These calculated values have been blurred a little, so none is exact.

Note on vanadium migration by the interstitial mechanism in WS2 (P63/mmc, bulk 2H, charge +2, unpaired electrons: 3) (remark: r2SCAN's barrier changed by -0.15 eV from the smaller supercell to the larger, so it may not be converged in the cell's size): migration energy for two-dimensional diffusion in the (0 0 1) plane with approximate hybrid DFT (HSE06) is 1.20 eV.
The approximate DFT (r2SCAN) number for the lowest energy found at a separation of 4.3 Å relative to the nearest-neighbor pair (charge state 0) of the fluorine–zinc complex (F_O–Zn_In) in c-In2O3 is about 0.67 eV.
Method: approximate hybrid DFT (HSE06); property: Eb (neutral defects, energy cost of separating the pair); structure: the boron–phosphorus complex (B_Si–P_Si) in beta-Si3N4; value: about 4.3 eV.
With the approximate DFT (r2SCAN) functional, the upper-bound migration barrier for 3D percolation for Ar_i migration in GeO2 (P3121, no. 152, α-quartz, neutral) works out to about 1.12 eV.
For Mg incorporated on Ge or Si sites at the boundary between the Ge layer and the underlying Si(001) (1.69×10¹⁴ cm⁻²), the interfacial segregation energy (Si bulk reference) expected from approximate DFT (r2SCAN) is -0.91 eV.
If approximate r²SCAN with HSE06 band edges is used for a-SiO2 covered by NiRu (remark: a learned potential made the glass; doubtful), the resulting p-type Schottky barrier is 5.77 eV.
As for the carbon–magnesium complex (C_Si–Mg_Si) in β-Si3N4 (remark: some electrons of C_Si–Mg_Si(-4) may be the host's own; C_Si–Mg_Si(-4) may not be converged), the (4−/2−) transition level above the valence band with approximate DFT (r2SCAN) comes out at about 4.41 eV.
